Surrogate-model predictions

Calculations on Au$_\text{C}$–Ti$_\text{C}$ in 4H-SiC with ML-predicted HSE06 hybrid DFT yield a binding energy (positive if they attract) (between neutral defects) of 0.87 eV.

Calculations on vacancy-assisted diffusion of substitutional Cl on O sites in tetragonal ZrO$_2$ (charge state +1) with estimated HSE06 hybrid DFT yield a migration barrier of 3.64 eV.

Calculations on Ti on Hf's site next to interstitial Be in monoclinic HfO2 in P21/c with ML-estimated HSE06 hybrid DFT yield a binding energy (positive if they attract) (Ti_Hf(0) + Be_i(+2) → Ti_Hf–Be_i(+2)) of 0.41 eV.